{"formula": "Mg3Al9Co3Si15Ge4", "sg": "Cm", "xc": "ML-r2SCAN", "modulus of elasticity in shear [GPa]": 60}
{"formula": "Zn6Si2CO12(011) surface", "sg": "P-1", "case": "from the bulk band edges", "xc": "ML-r2SCAN", "VBM depth below vacuum [eV]": 7.3}
{"formula": "cubic BaO(100) on a rhombohedral RbSmSe2(11-20) substrate", "xc": "ML-r2SCAN+rVV10 with HSE06 band edges", "remark": "4f levels left out", "valence band discontinuity ΔE_v (positive if higher in the film) [eV]": -0.9}
{"formula": "iridium", "sg": "Fm-3m", "case": "single germanium impurity atom", "xc": "ML-r2SCAN", "ΔH_sol (elemental solute reference) [eV]": 0.5}
{"formula": "TaSe5", "sg": "C2/m", "case": "(40-1) surface", "xc": "ML-rev-vdW-DF2", "work function φ [eV]": 4.9}
{"formula": "Ti3Ga on top of AlGaN2(10-10)", "xc": "ML-r2SCAN", "specific interface energy γ_i [J m-2]": -0.8}
{"formula": "InNb3O9", "sg": "P-6c2", "xc": "ML-HSE06", "predicted energy band gap [eV]": 4.5}
{"formula": "NdGa(130) surface", "sg": "I41/a", "xc": "ML-r2SCAN", "work function φ [eV]": 3.3}
{"formula": "Cu9SiAs3Au2O21", "sg": "P321", "xc": "ML-r2SCAN", "remark": "without LO-TO splitting", "highest phonon wavenumber at q = 0 (without LO–TO splitting) [cm^-1]": 869}
{"formula": "I4/mmm Ba2ZrO4(110) on Fd-3m Y2Ti2O7(110)", "xc": "ML-r2SCAN+rVV10 with HSE06 band edges", "valence band discontinuity ΔE_v (positive if higher in the film) [eV]": 0.6}
{"formula": "Na4YAc3O8", "sg": "R-3m", "xc": "ML-r2SCAN", "CBM effective mass [m0]": 0.4}
{"formula": "PbCd3Cl8", "sg": "R-3m", "xc": "ML-HSE06", "predicted energy band gap [eV]": 4.2}
{"formula": "NaNb2Se4(010) surface", "sg": "Cmce", "xc": "ML-r2SCAN", "surface energy γ [J m-2]": 0.3}
{"formula": "Bi0.5Y0.5ScO3/Pb0.5Ba0.5SnO3 interface grown on La0.5Y0.5ScO3(001)", "xc": "an ML model of a dielectric-dependent hybrid + spin-orbit coupling", "remark": "this method failed a lab check", "valence band discontinuity ΔE_v (positive if higher in the first layer) [eV]": 0.9}
{"formula": "Mg2Au9", "sg": "C2/m", "xc": "ML-r2SCAN", "predicted energy band gap [eV]": 0.0}
{"formula": "amorphous Hf67Al33 oxynitride with 28% N", "xc": "ML-r2SCAN+rVV10", "remark": "a learned potential made the glass", "material density [g/cm^3]": 8.1}
{"formula": "LaPrNiN2(100) surface", "sg": "Pnma", "xc": "ML-RPBE", "ΔE_N (RPBE) [eV]": 0.0}
{"formula": "Cu2CdGeTe2Se2", "sg": "Fmm2", "case": "substitutional lithium on the cadmium site (Li_Cd)", "xc": "ML-r2SCAN+rVV10 with HSE06 band edges", "remark": "further charges may be stable", "(0/−1) CTL above the VBM [eV]": 0.0}
{"formula": "PbO", "sg": "Pbcm", "case": "C on O's site", "xc": "ML-r2SCAN+rVV10 with HSE06 band edges", "remark": "further charges may be stable", "(0/−1) CTL above the VBM [eV]": 1.9}
{"formula": "MgAl10O16", "sg": "R3m", "xc": "ML-r2SCAN", "electronic part of the relative permittivity at the r²SCAN level": 2.9}
{"formula": "Nb2MoC3(22-41) surface", "sg": "P-62m", "xc": "ML-r2SCAN", "surface energy γ [J m-2]": 2.5}
{"formula": "ordered Sr0.25Ca0.75As", "sg": "R-3m", "case": "neutral arsenic monovacancy (V_As), in the arsenic-rich limit", "xc": "ML-r2SCAN", "defect formation enthalpy ΔH_f [eV]": 0.7}
{"formula": "non-crystalline (MgO)0.63(Al2O3)0.212(Ta2O5)0.158", "xc": "an ML model of a learned potential", "mass density ρ_m [g/cm^3]": 4.7}
{"formula": "cubic LaRh2(111) on top of cubic BP(110)", "xc": "ML-r2SCAN+rVV10 with HSE06 band edges", "remark": "this method failed a lab check", "electron Schottky barrier [eV]": 1.2}